orthorhombic Ni$_3$Ru$_5$(221) surface in Cmmm, #65 by ML-r²SCAN → WF 5.0 eV
K2Ba6Nb2O9(AsO4)2 in P-3m1 by ML-r²SCAN → effective mass of a hole (m*$_h$) 5 m_e
tetragonal SnAl$_2$ZnAs$_4$ in I$\bar{4}$, #82 by an ML model of an optimally tuned hybrid → estimated electronic band gap 1.7 eV
crystalline Mo₃TlN₄ on an amorphous Al₂O₃ substrate by ML-r²SCAN (remark: a learned potential made the glass; this method failed a lab check) → effective workfunction Φ$_{eff}$ 3.9 eV